TlSb2C2O4F5 (P2_12_12_1) by ML-DFT (r2SCAN) -> mean electron mass 3.9 electron masses
In2Al4CaSi5O19 (Amm2) by ML-r²SCAN+rVV10 -> hole mass 12.4 m_e
Ir8CoFe3Sc3Hf9 (P31m) by ML-DFT (r2SCAN) -> shear modulus 81 GPa
Cu(111)/wurtzite-type BeO(11−20) interface by ML-r²SCAN+rVV10 (remark: this method failed a lab check) -> work of separation 0.64 J/m²
tetragonal Rb2CaH4(001) covered by cubic SnTe(100) by ML-r²SCAN+rVV10 with HSE06 band edges -> valence offset (film less substrate) 2.26 eV
GaPSb (Sb content 68.75%)–In0.0625Al0.8125Ga0.125As0.4375P0.5625 heterointerface, (001) orientation, at the in-plane lattice constant of AlAs0.375P0.625 by ML-HSE06 with spin–orbit coupling (remark: this method failed a lab check) -> hole barrier from the first layer into the second 1.58 eV
GaAuHf (P-6m2), (11-22)-oriented surface by ML-DFT (r2SCAN) -> surface energy 1.61 J/m²
CdZnS2 (R3m), at 300 K by ML-DFT (r2SCAN) -> isotopically pure lattice thermal conductivity 10.9 W/(m K)
Pr2Ca6Sb2S11 (C2/c), neutral Pr monovacancy, Pr-rich by ML-r²SCAN+rVV10 -> defect formation energy 6.38 eV
GaAgO2 (I-42d), (001)-oriented surface, from the bulk band edges by ML-DFT (r2SCAN) -> ionization potential 6.34 eV
Pd6SnBi11 (Pmm2), (031) surface by ML-RPBE -> adsorption energy of OH by RPBE 0.30 eV
Ba2H2Te (I4/mmm) by ML-r²SCAN+rVV10 -> hole mass 0.54 m_e
2L-CaS2 by ML-r²SCAN+rVV10 (remark: this method failed a lab check) -> work of separation 0.323 J/m²
YPt3 on InAs(110) by ML-r²SCAN with HSE06 band edges (remark: this method failed a lab check) -> electron barrier -0.39 eV
rhombohedral RbLaO2(10-14) covered by cubic NaCl(100) by ML-r²SCAN+rVV10 with HSE06 band edges -> valence offset (film less substrate) -2.07 eV
Hf2SrN3 (P-3m1), (0001)-oriented surface by ML-DFT (r2SCAN) -> surface energy 1.16 J/m²